Neural-network predictions for known or invented materials

[ML-r2SCAN] Zn2Se3S (Pm), at 300 K: frequency at which the normalised accumulated lattice thermal conductivity reaches 90% = 86 cm⁻¹
[ML-r2SCAN+U] monoclinic Zn2MnSbO6 (P2_1/m, No. 11): predicted bandgap volume deformation potential α_V = 1.83 eV
[ML-r2SCAN+rVV10 with HSE06 band edges] I4122 CdAs2(100) on I-42d CuPN2(101): conduction-band offset (CdAs2 minus CuPN2) = -1.66 eV
[ML-r2SCAN+rVV10 shifted to the HSE06 gap] monoclinic Sr3Ba2As4 (P2_1/c, No. 14): optical anisotropy Δn (589 nm) = 0.27
[ML-r2SCAN] cubic ScSnNb4 (F-43m, No. 216): T_lum (film thickness 10 nm) = 17.7 %
[ML-r2SCAN] monoclinic CrRhCo4 (C2/c, No. 15): largest magnetic moment from the spin density integrated over an atomic sphere = 2.41 Bohr magnetons
[ML-r2SCAN] orthorhombic Ni6InAu5 (Cmmm, No. 65): formation enthalpy with spin-orbit coupling = 0.02 eV atom⁻¹
[ML-r2SCAN] orthorhombic Rb2CdSn (Cmcm, No. 63): vibrational free energy at 298 K = -92 meV/atom
[ML-r2SCAN+rVV10] RbSc2Cl7 (P21/c): mean sound velocity v_m = 2.06 km/s
[ML-r2SCAN] monoclinic Sr4RhIr (C2/c, No. 15): cohesive energy E_c = 3.46 eV atom⁻¹
[ML-r2SCAN] Ag2ZnGeSe4 (I-4): electronic polarizability = 33.5 Å³ per formula unit
[ML-r2SCAN+rVV10] rhombohedral RaGaLuS4 (R3c, No. 161): Young's modulus = 65 GPa